Surrogate-model predictions

surrogate HSE run on monoclinic HfO2, hafnium-site carbon paired with hafnium-site lutetium finished: complex binding energy (energy cost of separating the pair) for (C_Hf-Lu_Hf) (q = -1) formed from C_Hf (q = 0) + Lu_Hf (q = -1) = 0.48 eV